Zn2FeGaTi2P6O24 in No. 146 by ML-r²SCAN+U -> E_f -2.52 eV/atom
Ru2BaAs2 in No. 11 by ML-r2SCAN -> E_f -0.68 eV/atom
CuFe3As4O14 in No. 3 by ML-r²SCAN+U -> E_f -1.44 eV/atom
NbPdS3 in P-3m1 by ML-r²SCAN+rVV10 -> E_f -0.84 eV/atom